A fitted model's guesses for real and hypothetical materials.

According to ML-r2SCAN meta-GGA, amorphous S45Al45Sr10 oxynitride with 23% N (remark: a learned potential made the glass) has a formation energy of -2.34 eV/atom. According to ML-r2SCAN meta-GGA, amorphous Sr46Si32Al22 oxide (remark: a learned potential made the glass) has a formation energy of -3.19 eV/atom. According to ML-r2SCAN meta-GGA, amorphous Mg52Si34Ta14 oxide (remark: a learned potential made the glass) has a formation energy of -2.94 eV/atom. At the ML-r²SCAN+D3 level, amorphous S0.38Ge0.28Se0.27Si0.07 (remark: a learned potential made the glass) shows a formation energy of -0.29 eV/atom. At the ML-r2SCAN meta-GGA level, amorphous Mg0.6Al0.3Ta0.1Ox (remark: a learned potential made the glass) shows a formation energy of -2.94 eV/atom. According to ML-r²SCAN+D3, amorphous Sb18Ga5Se77 (remark: a learned potential made the glass) has a formation energy of -0.09 eV/atom. At the ML-r2SCAN meta-GGA level, amorphous Ta0.4Si0.33Al0.27Ox (remark: a learned potential made the glass) shows a formation energy of -2.97 eV/atom. According to ML-r²SCAN+D3, amorphous Se0.77Ge0.23 (remark: a learned potential made the glass) has a formation energy of -0.11 eV/atom. At the ML-r2SCAN meta-GGA level, amorphous Si68Ta32 oxynitride with 37% N (remark: a learned potential made the glass) shows a formation energy of -2.12 eV/atom. At the ML-r²SCAN+D3 level, amorphous Ge0.33S0.33Al0.24Se0.1 (remark: a learned potential made the glass) shows a formation energy of -0.62 eV/atom. According to ML-r2SCAN meta-GGA, amorphous Mg0.59Al0.22Ge0.19Ox (remark: a learned potential made the glass) has a formation energy of -2.74 eV/atom. According to ML-r²SCAN+D3, amorphous Se0.34Ga0.32Te0.17Si0.17 (remark: a learned potential made the glass) has a formation energy of -0.38 eV/atom. According to ML-r2SCAN meta-GGA, amorphous Al0.81Si0.19Ox (remark: a learned potential made the glass) has a formation energy of -3.07 eV/atom. According to ML-r2SCAN meta-GGA, amorphous Al0.47Ta0.29Ti0.24Ox (remark: a learned potential made the glass) has a formation energy of -3.00 eV/atom. According to ML-r²SCAN+D3, amorphous Se0.56Ge0.2Te0.12Ga0.12 (remark: a learned potential made the glass) has a formation energy of -0.25 eV/atom. According to ML-r²SCAN+D3, amorphous Ge24As11Te44S21 (remark: a learned potential made the glass) has a formation energy of -0.02 eV/atom.